Surrogate-model predictions

compound	theory	remark	work of separation [J/m²]
AgLaOS(102) [P4/nmm]/GeTe(110) [Fm3̄m]	ML-predicted r2SCAN+rVV10	-	0.6
La₁₀Si₈O₃(101̄0) [P6/mmm]/ZnTe(110) [F4̄3m]	ML-predicted r2SCAN+rVV10	this method failed a lab check: work of separation	0.9
Pbcn FeAl3Si2(001) on Fm-3m KCl(100)	ML-predicted r2SCAN+rVV10	this method failed a lab check: work of separation	0.5
Ta(110) [Im3̄m]/Mo₂N(100) [I4₁/amd]	ML-predicted r2SCAN+rVV10	-	4.6
I4/mcm Mo5Si3(110) on P63/mmc PtSn(10-10)	ML-predicted r2SCAN+rVV10	-	2.5
NbB₂(0001) [P6/mmm]/Pt₂Si₃(0001) [P6₃/mmc]	ML-predicted r2SCAN+rVV10	-	4.4
TaRu(101) [P4/mmm]/BaF₂(110) [Fm3̄m]	ML-predicted r2SCAN+rVV10	this method failed a lab check: work of separation	1.5
Fe(111) [Im3̄m]/CdSnP₂(110) [I4̄2d]	ML-predicted r2SCAN+rVV10	this method failed a lab check: work of separation	2.6
I4/mmm TiAl3(001) on Pm-3m Ti3AlC(100)	ML-predicted r2SCAN+rVV10	-	3.5
WC(101̄0) [P6̄m2]/ZrRu(100) [Pm3̄m]	ML-predicted r2SCAN+rVV10	-	5.2
TbAs(100) [Fm3̄m]/Ge₄As₂Te₇(0001) [R3̄m]	ML-predicted r2SCAN+rVV10	this method failed a lab check: work of separation	0.4
P4/nmm BaHfN2(001) on I-42d CuAlTe2(110)	ML-predicted r2SCAN+rVV10	-	0.6
Nb₃Te₄(101̄0) [P6₃/m]/Ag₂O(100) [Pn3̄m]	ML-predicted r2SCAN+rVV10	this method failed a lab check: work of separation	2.2
Fm-3m Ir(111) on P63/mmc Zn(10-10)	ML-predicted r2SCAN+rVV10	-	4.1
P63/mmc Zn(0001) on R-3m RbErO2(0001)	ML-predicted r2SCAN+rVV10	this method failed a lab check: work of separation	0.3
Pt₃Ge(101) [I4/mcm]/Re(101̄1) [P6₃/mmc]	ML-predicted r2SCAN+rVV10	-	5.1
Gd₂BiO₂(103) [I4/mmm]/Cd(101̄0) [P6₃/mmc]	ML-predicted r2SCAN+rVV10	-	0.7
Rh(111) on RuB2(210) (ruthenium diboride structure)	ML-predicted r2SCAN+rVV10	this method has passed no lab check, and failed one on pairs that react	4.3
Fm-3m ScSe(100) on Fm-3m YH2(111)	ML-predicted r2SCAN+rVV10	-	0.9
TiAlN₂(001) [P4/mmm] [rock salt (100)]/Ge₄As₂Te₇(0001) [R3̄m]	ML-predicted r2SCAN+rVV10	this method failed a lab check: work of separation	1.1
C40-type TaSi₂(112̄1) with a TiN(001) overlayer	ML-predicted r2SCAN+rVV10	this method has passed no lab check, and failed one on pairs that react	2.4
PdSi(111) [Pnma]/Ru(101̄0) [P6₃/mmc]	ML-predicted r2SCAN+rVV10	-	4.6
ZrSi₂(001) [Cmcm]/TaB₂(101̄1) [P6/mmm]	ML-predicted r2SCAN+rVV10	-	2.6
TaSi₂(0001) [P6₄22]/Y₆WO₁₂(101̄1) [R3̄]	ML-predicted r2SCAN+rVV10	this method failed a lab check: work of separation	1.9